Rough figures, taken from calculations and perturbed at random.

When the (Li_Be–Li_Be) defect complex in wurtzite BeO is treated with approximate PBE0, the transition level above valence band (0/-1) is about 1.35 eV.
Note on the (F_O–N_O) defect complex in beta-Ga2O3 (C2/m): transition level above valence band (+2/+1) with approximate PBE0 is about 1.2 eV.
The approximate HSE06 result for the transition level above valence band (+2/+1) of the (Ga_As–Ga_As) defect complex in zinc blende GaAs (F-43m) is 0.29 eV.
Within the approximate HSE06 approximation, the transition level above valence band (+2/+1) for the (In_Ga–V_N) defect complex in wurtzite GaN (P63mc) takes the value -0.2 eV.
For the (C_O–C_O) defect complex in monoclinic ZrO2 (P21/c) (remark: C_O–C_O(+6) may not be converged; a level of C_O–C_O may be missing), the transition level above valence band (+6/+4) at the approximate r2SCAN level of theory is 1.02 eV.
The approximate r2SCAN result for the transition level above valence band (0/-1) of the (C_N–Ge_Si) defect complex in β-Si3N4 is about 1.23 eV.
Density functional theory with approximate PBE0 puts the transition level above valence band (0/-1) for S on O's site next to a vacancy of O in alpha-quartz SiO2 (P3221) at about 8.23 eV.
Turning to the (Ga_Mg–H_i) defect complex in rock salt MgO, the approximate PBE0 transition level above valence band (+2/0) amounts to 4.92 eV.
